1. Y3Cu3Si4Te6Se5S3 (P1): ML-r2SCAN me* 0.83 m0
2. (011) BeAlBO4 surface (Cmcm), from the bulk band edges: ML-r²SCAN+rVV10 ionization potential (IP) 8.05 eV
3. V2NH (P-3m1): ML-r2SCAN bulk modulus B 219 GPa
4. LiGeI3 (P212121), (110) surface: ML-r2SCAN γ_surf 0.10 J m⁻²
5. In4Fe7BiO15 (P63/mmc): ML-r²SCAN+U ΔHf -1.59 eV per atom
6. Ir3Mo electrode on amorphous HfO2, with 4.5 O/nm² at the interface: ML-r2SCAN (remark: a learned potential made the glass) work of separation W_sep without relaxation 2.70 J m⁻²
7. Cs2TeCl6(100)/hexagonal GaN(11-20) interface: ML-r²SCAN+rVV10 with HSE06 band edges valence band lineup (Cs2TeCl6 measured from GaN) -1.05 eV
8. Ni15ZnAl4 (P4/mmm): ML-r2SCAN estimated bandgap 0.00 eV
9. Bi4Ti3O12 (Pc), interstitial H, in the growth that favours it most: ML-r²SCAN with HSE06 band edges (remark: further charges may be stable) ΔHf (EF = E_VBM + Eg/2) 0.30 eV
10. Ca4ScTe5 (I4/mmm), (110) surface: ML-r2SCAN work function 2.90 eV
11. Y2MoTe3O12 (Pnma), Mo_Te–Te_Mo double antisite, charge: 0: ML-r²SCAN+rVV10 swap energy ΔE_swap for two nearby atoms 1.26 eV
12. largely disordered ScTc electrode on amorphous Al2O3: ML-r2SCAN (remark: a learned potential made the glass) work of separation W_sep without relaxation 4.43 J m⁻²
13. AgSi5 (I4/mmm): ML-r2SCAN ΔHf 0.15 eV per atom
14. ScAlTeO6 (P-31c), substitutional magnesium on the aluminum site: ML-DD-RSH-CAM (remark: further charges may be stable) acceptor ionization energy (0/-) 2.05 eV
15. PbInI3 (R-3): ML-r²SCAN+U+rVV10 bulk modulus B 14.6 GPa
16. amorphous Si68N32 at 2.102 g/cm³: ML-r²SCAN+rVV10 (remark: a learned potential made the glass) E-modulus 109 GPa